Estimated by a model fitted to DFT

ML-predicted HSE06 run on beta-silicon carbide, substitutional B impurity at the Si site complexed with a substitutional In impurity at the C site (remark: shallow levels aren't counted) finished: charge-state transition level (+1/+2) referenced to the VBM = 0.14 eV